Estimated by a model fitted to DFT

4H-SiC, Cl at a site normally held by C next to substitutional Cl on the C site
functional: ML-HSE06
energy released by the reaction Cl_C(0) + Cl_C(0) → Cl_C–Cl_C(0): 1.17 eV